Properties predicted by machine learning for materials that may not exist (not first-principles results):

We ran ML-DFT-r2SCAN on the (10-2) surface of K2RuOs3O12 (C2) and found that its workfunction is 5.15 eV. When the (10-10) surface of MnTa3Se6 (P6322) is calculated with ML-DFT-r2SCAN, the workfunction is 4.52 eV.